Estimated by a model fitted to DFT

theta-Al2O3 (C2/m), N_O-Co_i complex by ML-estimated HSE06 => neutral binding energy 3.99 eV
zinc-blende ZnTe, interstitial N in charge state +1 by surrogate r2SCAN => energy barrier for diffusion (excluding formation) 0.76 eV
monoclinic Ga2O3, nearest-neighbour pair of Mo occupying one Ga site and a single Li atom replacing Ga by ML-HSE06 (remark: shallow levels aren't counted) => +2/+1 ionization level above the VBM 0.79 eV
CuAu-I ordered InGaAs2, first-neighbour pair formed by Ni occupying one In site and substitutional Be on the Ga site, an ordered alloy by ML-estimated HSE06 (remark: shallow levels aren't counted) => -1/-2 ionization level above the VBM 0.42 eV
monoclinic ZrO2 (P21/c), Cd_Zr-Li_Zr complex by surrogate HSE06 => energy released by the reaction Cd_Zr(0) + Li_Zr(-1) → Cd_Zr–Li_Zr(-1) 1.14 eV
cubic Y2O3 (Ia-3), Ga on Y's site next to interstitial vanadium (V, which isn't a vacancy) by estimated HSE => binding energy (positive if they attract) (Ga_Y(0) + vanadium_i(+3) → Ga_Y–vanadium_i(+3)) 1.02 eV
HfO2 (Pca21), N_O substitutional defect paired with an extra Co atom between lattice sites at nearest-neighbour distance by estimated HSE06 => binding energy (positive if they attract) (N_O(+2) + Co_i(+2) → N_O–Co_i(+4)) 0.06 eV
orthorhombic Si2N2O, I on O's site next to Mg on Si's site by ML-estimated HSE06 => binding energy (attraction positive) for I_O(+1) + Mg_Si(-1) → I_O–Mg_Si(0) 2.45 eV
HfZrO4 (Pc), Be_Hf-V_Zr pair, an ordered alloy by ML-predicted HSE06 => neutral complex dissociation energy 1.71 eV
alpha-GaN, Zr atom occupying a Ga lattice site adjacent to an interstitial vanadium atom by surrogate HSE06 hybrid DFT (remark: shallow levels aren't counted) => trap depth Ec − Et (4+/3+) 2.46 eV
2H-MoS2, N_S substitution beside I at a S site by surrogate HSE06 => binding energy evaluated at the valence band's top 0.32 eV
α-quartz SiO2, one Mg atom in place of a host Si atom adjacent to Cu at a site normally held by Si by ML-estimated HSE06 => binding energy in the neutral charge state 2.82 eV